Estimates from a network trained on simulations for real and hypothetical materials (not simulated directly):

| Compound | Symmetry | Case | Method | Ionization energy [eV] |
|---|---|---|---|---|
| C2H2K2N8O5 | Pnna | (001) surface, from the bulk band edges | ML-HSE06 | 7.04 |
| (1 0 0)-oriented Li<sub>4</sub>TiSe<sub>4</sub> surface | Pnma | from the bulk band edges | ML-r2SCAN+rVV10 | 5.73 |